Estimates for ideal, clean interfaces

compound, method, work of separation [J/m²]
P6_3/mcm Y5Ge3(10-10)/P2_1/m niobium triselenide (001), estimated r2SCAN+rVV10, 2.35
R-3c aluminum fluoride (01-12)/P4/nmm barium hydride chloride (001), estimated r2SCAN+rVV10, 0.36